Machine-learning estimates, not calculations

## diamond cubic Si, vacancy of Si next to interstitial Be
ML-HSE06 results
binding energy (positive if they attract) (v_Si(-1) + Be_i(0) → v_Si–Be_i(-1)): 2.07 eV

## bixbyite Y2O3, Cl_i-K_i complex
estimated HSE06 results
binding energy (positive if they attract) (Fermi level at mid-gap): 0.57 eV